Surrogate-model predictions

surrogate DFT-HSE06 gives the complex formed by a F-for-N substitution and a Ca-for-Si substitution in sinoite (Si2N2O) (remark: shallow levels aren't counted) a charge-state transition level (2-/4-) referenced to the VBM of 6.46 eV.
surrogate DFT-HSE06 gives the complex formed by a Mo-for-Hf substitution and a F-for-O substitution in monoclinic HfO2 (space group P2_1/c, monoclinic) (remark: shallow levels aren't counted) a charge-state transition level (+/0) referenced to the VBM of 4.18 eV.
estimated DFT-HSE06 gives Nb on Zn's site next to interstitial Mn in ZnTe (space group F-43m) (remark: shallow levels aren't counted) a charge-state transition level (2+/+) referenced to the VBM of 0.77 eV.
ML-estimated DFT-HSE06 gives Ga on Zn's site next to K on In's site in InGaZnO4 (space group P2/m) (an ordered alloy) (remark: shallow levels aren't counted) a charge-state transition level (0/-) referenced to the VBM of 0.74 eV.
ML-estimated DFT-HSE06 predicts that interstitial Cu next to interstitial O in 4H-SiC (space group P63mc) (remark: shallow levels aren't counted) has a charge-state transition level (+/-) referenced to the VBM of 2.14 eV.
surrogate DFT-HSE06 gives the complex formed by a Te-for-As substitution and a Li-for-Ga substitution in GaAs (remark: shallow levels aren't counted) a charge-state transition level (0/-) referenced to the VBM of 0.07 eV.
ML-DFT-HSE06 predicts that the complex formed by a C-for-Zn substitution and an Ag-for-Zn substitution in sphalerite (ZnS) (remark: shallow levels aren't counted) has a charge-state transition level (+/-) referenced to the VBM of 1.99 eV.
ML-estimated DFT-HSE06 predicts that the complex formed by a F-for-O substitution and a Be-for-Y substitution in C-type Y2O3 (remark: shallow levels aren't counted) has a charge-state transition level (-/2-) referenced to the VBM of 5.4 eV.
ML-estimated DFT-HSE06 gives the complex formed by the Co interstitial and an Y-for-Al substitution in sapphire (Al2O3) (remark: shallow levels aren't counted) a charge-state transition level (0/-) referenced to the VBM of 7.03 eV.
surrogate DFT-HSE06 gives the complex formed by a S-for-O substitution and a Nb-for-Ti substitution in anatase TiO2 (remark: shallow levels aren't counted) a charge-state transition level (8+/7+) referenced to the VBM of 0.49 eV.
ML-estimated DFT-HSE06 predicts that In on Ga's site next to a vacancy of Ga in wurtzite GaN (space group P63mc) (remark: shallow levels aren't counted) has a charge-state transition level (+/0) referenced to the VBM of 0.69 eV.
surrogate DFT-HSE06 gives the complex formed by a Si-for-N substitution and a Ga-for-Al substitution in AlN (remark: shallow levels aren't counted) a charge-state transition level (2+/+) referenced to the VBM of 1.23 eV.